Machine-learning estimates, not calculations

formula & method & remark & W$_{sep}$ [J/m^2] \\
\hline
I-43m Pd16S7(110) on Fm-3m KCl(110) & surrogate r2SCAN+rVV10 & this method failed a lab check: work of separation & 0.73 \\
CoSn(0001) [P6/mmm]/BeO(10$\bar{1}$0) [P6$_3$mc] junction & surrogate r2SCAN+rVV10 & this method failed a lab check: work of separation & 1.32 \\
P42/n Hf3Ge(100) on P-6m2 ZrTe(10-10) & surrogate r2SCAN+rVV10 & - & 1.88 \\
R-3 CaPdF6(01-12) on P-3m1 Ba3MgNb2O9(0001) & surrogate r2SCAN+rVV10 & - & 0.89 \\
SrMg(100) [Pm$\bar{3}$m]/Cu$_3$Al(001) [Pmmn] junction & surrogate r2SCAN+rVV10 & - & 2.31 \\
Pt$_2$Si(112) [I4/mmm]/PdCu$_3$(100) [Pm$\bar{3}$m] junction & surrogate r2SCAN+rVV10 & - & 3.21 \\
Fm-3m Au(100) on Pnma ZrGe(010) & surrogate r2SCAN+rVV10 & - & 2.73 \\
Sc(0001) on Ga2O3(11−20) (corundum structure) & surrogate r2SCAN+rVV10 & this method failed a lab check: a work of adhesion's change between two substrates & 3.92 \\